Machine-learning estimates for real and hypothetical materials

[ML-HSE06] Hf3O10Sr4 (No. 139): electronic permittivity = 3.72